Rough figures, taken from calculations and perturbed at random

Compound & Symmetry & Case & Functional & Remark & Result \\
\hline
rock-salt MgO & - & complex of F occupying one O site and F substituting for O at nearest-neighbour separation & approximate HSE06 & - & binding energy in the neutral charge state 0.42 eV \\
cubic In2O3 & - & substitutional N on the O site as a nearest neighbour of a single Sn atom replacing In & approximate HSE06 & - & defect-pair binding energy for N_O(-1) + Sn_In(+1) → N_O–Sn_In(0) 0.7 eV \\
monoclinic ZrO2 & - & V_O defect and La occupying one Zr site side by side & approximate HSE06 & - & binding energy of the -2 complex 0.14 eV \\
zinc-blende ZnTe & - & V_Te-V_Zn pair & approximate HSE06 & v_Te can rearrange into a lower defect & charge-neutral pair binding energy 3.52 eV \\
α-quartz SiO2 & - & P_Si-Sn_Si complex & approximate HSE06 & - & binding energy of the 0 complex 2.11 eV \\
diamond & - & nearest-neighbor pair of a C_i interstitial and Si on the C site & approximate HSE06 & - & binding energy for E_F pinned at the conduction band's bottom 2.6 eV \\
4H-silicon carbide & - & substitutional vanadium on the silicon site complexed with a silicon vacancy & approximate HSE06 & vanadium_Si–v_Si can rearrange into a lower defect; v_Si can rearrange into a lower defect & binding energy of the complex (isolated defects minus complex) for (vanadium_Si-V_Si) (q = -2) from vanadium_Si (q = -1) + V_Si (q = -1) 0.18 eV \\
wurtzite GaN & - & B_Ga-Ca_Ga pair & approximate HSE06 & - & binding energy (positive if they attract) (B_Ga(+1) + Ca_Ga(0) → B_Ga–Ca_Ga(+1)) 1.09 eV \\
baddeleyite-type HfO2 & - & C_O-Nb_Hf complex & approximate HSE06 & C_O–Nb_Hf(+7) may not be converged; the host may rearrange around C_O(+6); C_O(+6) may not be converged & energy lowering upon pairing, C_O(+6) + Nb_Hf(+1) → C_O–Nb_Hf(+7) -1.14 eV \\
crystalline InGaZnO4, with Ga and Zn ordered in rows & - & Li_Zn-Li_Zn complex & approximate HSE06 & the host may rearrange around Li_Zn–Li_Zn(0) & neutral complex dissociation energy -0.22 eV \\
orthorhombic Si2N2O & - & B on the Si site next to P on the Si site & approximate HSE06 & some electrons of B_Si–P_Si(-4) may be the host's own; B_Si–P_Si(-4) may not be converged; the host may rearrange around B_Si–P_Si(-4); some electrons of P_Si(-3) may be the host's own & binding energy (attraction positive) for B_Si(-1) + P_Si(-3) → B_Si–P_Si(-4) -0.96 eV \\
zinc-blende InP & - & empty P lattice site in the first coordination shell of Si on the In sublattice & approximate HSE06 & - & pair binding energy (Si_In(+1) + v_P(+2) → Si_In–v_P(+3)) -0.79 eV \\
beta-Ga2O3 & C2/m & Al occupying one Ga site in the first coordination shell of a single O interstitial & approximate HSE06 & - & fixed-charge binding energy (q = +1) 0.18 eV \\
germanium & - & substitutional Al on the Ge site directly beside substitutional Al on the Ge site & approximate HSE06 & Al_Ge–Al_Ge(0) may not be converged & binding energy for E_F pinned at the valence band's top -0.45 eV \\
θ-Al2O3 & - & Mg on Al's site next to Si on Al's site & approximate HSE06 & - & binding energy when E_F lies at the conduction band's bottom -0.09 eV \\
wurtzite ZnO & - & one Si atom in place of a host Zn atom and a vacant Zn site side by side & approximate HSE06 & - & fixed-charge binding energy (q = +1) 1.63 eV \\
zinc-blende GaAs & - & complex of Mg in place of one Ga atom and a missing As atom & approximate HSE06 & v_As can rearrange into a lower defect & binding energy of the complex formed via Mg_Ga(-1) + v_As(0) → Mg_Ga–v_As(-1) 0.7 eV \\
zinc-blende SiGe & F-43m & missing Ge atom beside As substituting for Si, an ordered alloy & approximate HSE06 & As_Si–v_Ge(0) can rearrange into a lower defect; v_Ge(0) can rearrange into a lower defect & binding energy for E_F pinned at the valence band's top 0.86 eV \\
rutile SnO2 & - & In_Sn substitutional defect and substitutional Zn on the Sn site side by side & approximate HSE06 & - & pair binding energy (In_Sn(-1) + Zn_Sn(-2) → In_Sn–Zn_Sn(-3)) -0.87 eV \\
silicon & - & one C atom in place of a host Si atom with one Al atom in place of a host Si atom as its nearest neighbour & approximate HSE06 & - & binding energy (positive if they attract) (Fermi level at the valence band's top) 0.78 eV \\
bulk 2H-MoS2 & - & P_S-H_i pair & approximate HSE06 & - & binding energy, neutral complex from neutral partners 2.65 eV \\
w-AlN & - & nearest-neighbour pair of B occupying one Al site and the Sc-on-Al substitution & approximate HSE06 & - & pair binding energy (B_Al(0) + Sc_Al(0) → B_Al–Sc_Al(0)) 0.01 eV \\